Calculated results with some random noise added

diamond cubic Si [Fd-3m], Ga-vacancy complex (Ga_Si–V_Si)
functional: approximate HSE06
binding energy (positive if they attract) (Ga_Si(-1) + v_Si(0) → Ga_Si–v_Si(-1)): 0.83 eV